Neural-network predictions for known or invented materials

| compound | space group | method | electronic polarizability α<sub>e</sub> [Å³ per formula unit] |
|---|---|---|---|
| Ga<sub>2</sub>SrSeS<sub>3</sub> | No. 1 | ML-r2SCAN | 24 |
| ScYNaF<sub>7</sub> | No. 198 | ML-HSE06 | 9 |